About these data: all values are estimated by a machine-learned model of the named method and are neither calculated nor measured. Some random noise has been added.

Next is a ruthenium–chlorine defect pair (Ru_{i}–Cl_{O}) in C-type Sc2O3, where estimated HSE06 puts the association energy (neutral defects, energy cost of separating the pair) at about -0.5 eV.
With estimated HSE06, the association energy (isolated defects minus complex) for neutral defects for interstitial Ru next to interstitial Sc in monoclinic HfO2 (P21/c) is 0.24 eV.
For the Nb-Sc pair (Nb_i–Sc_Ce) in fluorite CeO2, we find the estimated HSE06 complex binding energy for neutral defects (positive = bound) to be about 1.59 eV.
Property: E$_{bind}$ (energy released on pairing) for neutral defects; system: Re on Ga's site next to interstitial Na in zinc-blende GaAs (F-43m); estimated HSE06 value: 0.23 eV.
In estimated HSE06, the binding energy (positive if they attract) (between neutral defects) associated with Hf at the Zn position next to Co at an interstitial site (Hf_Zn–Co_i) in zinc telluride is 1.9 eV.
The estimated HSE06 number for the binding energy of the complex for neutral pair from neutral constituents (energy cost of separating the pair) of Al on Hf's site next to As on O's site in HfZrO4 (Pc, an ordered alloy) is 2.8 eV.
The short answer is that the estimated HSE06 binding energy (neutral defects, positive means attraction) for Cl on As's site next to interstitial Ta in cubic BAs (F-43m) is 1.9 eV.
